ML-r2SCAN+rVV10 predicts that 1L-GaS on a VTe$_{2}$ electrode has an ideal work of separation (unrelaxed) of 0.25 J/m2.
ML-r2SCAN+rVV10 predicts that 1L-GeS on a NiSi$_{2}$(111) electrode has an ideal work of separation (unrelaxed) of 1.08 J/m2.
ML-r2SCAN+rVV10 predicts that 1L-HfS$_{2}$ on a NbSe$_{2}$ electrode has an ideal work of separation (unrelaxed) of 0.26 J/m2.
ML-r2SCAN+rVV10 predicts that 1L-PdSe$_{2}$ on a Ta(110) electrode has an ideal work of separation (unrelaxed) of 5.60 J/m2.
ML-r2SCAN+rVV10 predicts that 1L-PdS$_{2}$ on a Ta$_{2}$Se electrode has an ideal work of separation (unrelaxed) of 0.33 J/m2.
ML-r2SCAN+rVV10 predicts that 1L-WSi$_{2}$N$_{4}$ on a ZrTe$_{2}$ electrode has an ideal work of separation (unrelaxed) of 0.27 J/m2.
ML-r2SCAN+rVV10 predicts that monolayer HfSe2 on Pd(100) has an ideal work of separation (unrelaxed) of 1.36 J/m2.
ML-r2SCAN+rVV10 predicts that 1L-HfSe$_{2}$ on a Ru(11$\bar{2}$0) electrode has an ideal work of separation (unrelaxed) of 2.11 J/m2.
ML-r2SCAN+rVV10 predicts that 1L-HfSe$_{2}$ on a Tl(0001) electrode has an ideal work of separation (unrelaxed) of 0.55 J/m2.
ML-r2SCAN+rVV10 gives 1L-MoSi$_{2}$N$_{4}$ on a Td-WTe$_{2}$ electrode an ideal work of separation (unrelaxed) of 0.26 J/m2.
ML-r2SCAN+rVV10 gives 1L-WSSe (Se side down) on a NiSi$_{2}$(111) electrode an ideal work of separation (unrelaxed) of 0.36 J/m2.
ML-r2SCAN+rVV10 gives 1L-WSSe (S side down) on a TaN(100) electrode an ideal work of separation (unrelaxed) of 1.47 J/m2.
ML-r2SCAN+rVV10 predicts that 1L-phosphorene on a Ga(010) electrode has an ideal work of separation (unrelaxed) of 1.14 J/m2.
ML-r2SCAN+rVV10 predicts that 1L-SnO on an As(01$\bar{1}$2) electrode has an ideal work of separation (unrelaxed) of 0.28 J/m2.
ML-r2SCAN+rVV10 gives 1L-SnSe$_{2}$ on an Ag(110) electrode an ideal work of separation (unrelaxed) of 1.09 J/m2.
ML-r2SCAN+rVV10 predicts that 1L-PtSe$_{2}$ on an AuAl$_{2}$(111) electrode has an ideal work of separation (unrelaxed) of 0.91 J/m2.
ML-r2SCAN+rVV10 predicts that 1L-ZrS$_{3}$ on a Rh(110) electrode has an ideal work of separation (unrelaxed) of 3.53 J/m2.
ML-r2SCAN+rVV10 predicts that 1L-MoS$_{2}$ on a W(110) electrode has an ideal work of separation (unrelaxed) of 1.91 J/m2.
ML-r2SCAN+rVV10 gives monolayer MoTe2 on HfN(100) an ideal work of separation (unrelaxed) of 1.43 J/m2.
ML-r2SCAN+rVV10 gives 1L-ZrS$_{2}$ on a Ga(010) electrode an ideal work of separation (unrelaxed) of 0.86 J/m2.
ML-r2SCAN+rVV10 predicts that 1L-ZrS$_{3}$ on a Pd(111) electrode has an ideal work of separation (unrelaxed) of 1.81 J/m2.
ML-r2SCAN+rVV10 gives 1L-WSe$_{2}$ on a TiC(100) electrode an ideal work of separation (unrelaxed) of 0.43 J/m2.
ML-r2SCAN+rVV10 predicts that monolayer WSSe (Se side down) on Pd(100) has an ideal work of separation (unrelaxed) of 1.32 J/m2.
ML-r2SCAN+rVV10 gives 1L-MoTe$_{2}$ on a WSi$_{2}$(110) electrode an ideal work of separation (unrelaxed) of 0.99 J/m2.
ML-r2SCAN+rVV10 gives monolayer SnSe2 on Bi(0001) an ideal work of separation (unrelaxed) of 0.37 J/m2.
ML-r2SCAN+rVV10 gives 1L-SnO on a Ti$_{3}$C$_{2}$Cl$_{2}$ electrode an ideal work of separation (unrelaxed) of 0.19 J/m2.
ML-r2SCAN+rVV10 gives 1L-PtS$_{2}$ on an Ir(111) electrode an ideal work of separation (unrelaxed) of 1.78 J/m2.
ML-r2SCAN+rVV10 gives 1L-MoSSe (S side down) on a graphite electrode an ideal work of separation (unrelaxed) of 0.33 J/m2.
ML-r2SCAN+rVV10 gives 1L-α-In$_{2}$Se$_{3}$ (tetrahedral In down) on a Ru(10$\bar{1}$0) electrode an ideal work of separation (unrelaxed) of 4.29 J/m2.
ML-r2SCAN+rVV10 predicts that 1L-ZrSe$_{3}$ on a Co(10$\bar{1}$0) electrode has an ideal work of separation (unrelaxed) of 2.29 J/m2.
ML-r2SCAN+rVV10 gives monolayer α-In2Se3 (tetrahedral In down) on ZrTe2 an ideal work of separation (unrelaxed) of 0.26 J/m2.
ML-r2SCAN+rVV10 predicts that 1L-MoTe$_{2}$ on an In(001) electrode has an ideal work of separation (unrelaxed) of 0.41 J/m2.